Gd2 O5 Zr1 (space group P$\bar{1}$, #2)
functional: ML-DFT-r2SCAN
energy separation to the next conduction band of the same spin: 0.09 eV